ML estimates for real and hypothetical materials (not first-principles results):

an ML model of a dielectric-dependent hybrid with spin–orbit coupling run on β-LaYO3/β-In0.5Al1.5O3 heterostructure, pseudomorphic on β-Ga2O3(001) (remark: this method failed a lab check) finished: E_v(β-LaYO3) - E_v(β-Al1.5In0.5O3) = 0.4 eV
an ML model of a dielectric-dependent hybrid with spin–orbit coupling run on β-Ga0.75Al1.25O3/β-In0.5Al1.5O3 heterostructure, pseudomorphic on β-Al0.75Ga1.25O3(001) (remark: this method failed a lab check) finished: E_v(β-Al1.25Ga0.75O3) - E_v(β-Al1.5In0.5O3) = 0.0 eV
an ML model of a dielectric-dependent hybrid with spin–orbit coupling run on β-Ga1.75Al0.25O3/β-Al1.25In0.25Ga0.5O3 heterostructure, pseudomorphic on β-Al0.25Ga1.75O3(001) (remark: this method failed a lab check) finished: E_v(β-Al0.25Ga1.75O3) - E_v(β-Al1.25In0.25Ga0.5O3) = 0.2 eV
an ML model of a dielectric-dependent hybrid with spin–orbit coupling run on AgNbO3/Pb0.5Sr0.5HfO3 heterostructure, pseudomorphic on NdScO3(001) (remark: this method failed a lab check) finished: E_v(AgNbO3) - E_v(Sr0.5Pb0.5HfO3) = -0.1 eV
an ML model of a dielectric-dependent hybrid with spin–orbit coupling run on β-Al0.25In0.25Ga1.5O3/β-Ga0.75Al1.25O3 heterostructure, pseudomorphic on β-Al0.75In0.5Ga0.75O3(010) (remark: this method failed a lab check) finished: E_v(β-Al0.25In0.25Ga1.5O3) - E_v(β-Al1.25Ga0.75O3) = 0.1 eV
an ML model of a dielectric-dependent hybrid with spin–orbit coupling run on β-AlGa0.75In0.25O3/β-AlGa0.5In0.5O3 heterostructure, pseudomorphic on β-In0.25Ga1.75O3(010) (remark: this method failed a lab check) finished: E_v(β-AlIn0.25Ga0.75O3) - E_v(β-AlIn0.5Ga0.5O3) = 0.0 eV
an ML model of a dielectric-dependent hybrid with spin–orbit coupling run on β-Al0.75In0.5Ga0.75O3/β-Ga1.75Al0.25O3 heterostructure, pseudomorphic on β-AlIn0.25Ga0.75O3(−201) (remark: this method failed a lab check) finished: E_v(β-Al0.75In0.5Ga0.75O3) - E_v(β-Al0.25Ga1.75O3) = 0.3 eV
an ML model of a dielectric-dependent hybrid with spin–orbit coupling run on LaSc0.75Al0.25O3/BiGaO3 heterostructure, pseudomorphic on SrZr0.75Sn0.25O3(001) (remark: this method failed a lab check) finished: E_v(LaAl0.25Sc0.75O3) - E_v(BiGaO3) = -0.9 eV
an ML model of a dielectric-dependent hybrid with spin–orbit coupling run on β-In0.5Al0.5GaO3/β-Ga1.75Al0.25O3 heterostructure, pseudomorphic on β-Ga2O3(−201) (remark: this method failed a lab check) finished: E_v(β-Al0.5In0.5GaO3) - E_v(β-Al0.25Ga1.75O3) = 0.4 eV
an ML model of a dielectric-dependent hybrid with spin–orbit coupling run on β-Ga1.25Al0.75O3/β-In0.5Al0.5GaO3 heterostructure, pseudomorphic on β-Ga2O3(−201) (remark: this method failed a lab check) finished: E_v(β-Al0.75Ga1.25O3) - E_v(β-Al0.5In0.5GaO3) = -0.5 eV
an ML model of a dielectric-dependent hybrid with spin–orbit coupling run on PbTiO3/Na0.5K0.5NbO3 heterostructure, pseudomorphic on NaTa0.5Sb0.5O3(001) (remark: this method failed a lab check) finished: E_v(PbTiO3) - E_v(K0.5Na0.5NbO3) = 1.3 eV
an ML model of a dielectric-dependent hybrid with spin–orbit coupling run on Pb0.5Sr0.5TiO3/PbHfO3 heterostructure, pseudomorphic on Sr0.5Pb0.5TiO3(001) (remark: this method failed a lab check) finished: E_v(Sr0.5Pb0.5TiO3) - E_v(PbHfO3) = 0.2 eV